Machine-learning estimates, not calculations

GaN, V<sub>Ga</sub>–N<sub>i</sub> complex by ML-predicted HSE06 hybrid DFT (remark: shallow levels aren't counted) → (2+/+) CTL above the VBM 0.73 eV
alpha-quartz GeO2 (space group P3121), La on Ge's site next to a vacancy of O by ML-HSE06 hybrid DFT → complex binding energy (Fermi level in the middle of the gap, positive = bound) 2.72 eV
ZrO<sub>2</sub> (space group P4<sub>2</sub>/nmc, No. 137), V<sub>Zr</sub>-mediated Al<sub>Zr</sub> diffusion, tetragonal, charge state -5 by surrogate HSE06 hybrid DFT → migration barrier 2.67 eV
beta-Ga<sub>2</sub>O<sub>3</sub>, Cl<sub>O</sub>–Mo<sub>Ga</sub> complex by estimated HSE06 hybrid DFT → complex binding energy ((Cl<sub>O</sub>-Mo<sub>Ga</sub>)<sup>2+</sup> from Cl<sub>O</sub><sup>+</sup> + Mo<sub>Ga</sub><sup>+</sup>, positive = bound) -0.56 eV
Pt (space group Fm-3m), Li migration by the vacancy mechanism, fcc, on Pt's site, paired with a vacancy of Pt by ML-predicted r2SCAN meta-GGA → migration barrier 1.03 eV
SiC (space group F-43m, No. 216), interstitial Ni diffusion, 3C, charge state +1 by ML-estimated r2SCAN meta-GGA → migration barrier 1.88 eV
GaAs, Te<sub>As</sub>–Ni<sub>i</sub> complex by estimated HSE06 hybrid DFT → complex binding energy ((Te<sub>As</sub>-Ni<sub>i</sub>)<sup>+</sup> from Te<sub>As</sub><sup>+</sup> + Ni<sub>i</sub><sup>0</sup>, positive = bound) 0.05 eV
diamond (C), O<sub>C</sub>–Be<sub>i</sub> complex by ML-estimated HSE06 hybrid DFT → complex binding energy ((O<sub>C</sub>-Be<sub>i</sub>)<sup>0</sup> from O<sub>C</sub><sup>0</sup> + Be<sub>i</sub><sup>0</sup>, positive = bound) 3.77 eV
zinc-blende ZnSe (space group F-43m), Al on Zn's site next to C on Zn's site by estimated HSE06 hybrid DFT → complex binding energy ((Al<sub>Zn</sub>-C<sub>Zn</sub>)<sup>-</sup> from Al<sub>Zn</sub><sup>+</sup> + C<sub>Zn</sub><sup>2-</sup>, positive = bound) 0.99 eV
2H-MoS2 (space group P63/mmc), F on S's site next to Se on S's site by ML-HSE06 hybrid DFT (remark: shallow levels aren't counted) → (0/-) CTL above the VBM 1.31 eV
zinc-blende SiGe (space group F-43m), B on Ge's site next to interstitial N, an ordered alloy by ML-predicted HSE06 hybrid DFT (remark: shallow levels aren't counted) → (0/-) CTL above the VBM 0.65 eV
Ge, S<sub>Ge</sub>–Te<sub>Ge</sub> complex by ML-estimated HSE06 hybrid DFT → complex binding energy (neutral defects, positive = bound) 1.67 eV
AlN, B<sub>Al</sub>–Sb<sub>Al</sub> complex by estimated HSE06 hybrid DFT → complex binding energy (Fermi level at the conduction band minimum, positive = bound) 0.96 eV
m-HfO<sub>2</sub>, La<sub>Hf</sub>–N<sub>i</sub> complex by ML-predicted HSE06 hybrid DFT → complex binding energy (Fermi level at the conduction band minimum, positive = bound) -0.17 eV
Si, Cu<sub>i</sub>–O<sub>i</sub> complex by ML-HSE06 hybrid DFT → complex binding energy (neutral defects, positive = bound) 0.24 eV
alpha-Al2O3 (space group R-3c), B on Al's site next to Nb on Al's site by estimated HSE06 hybrid DFT → complex binding energy (neutral defects, positive = bound) 0.62 eV